Formula  Method  Remark  Result
GaN(000-1)–BeAu interface  ML-DFT (r2SCAN)  -  interface energy 0.28 J/m²
amorphous Ge–Si–As–S (18 at.% Ge, 17 at.% Si, 13 at.% As and 52 at.% S)  ML-r2SCAN+D3  a learned potential made the glass  estimated band gap excluding tail states 2.07 eV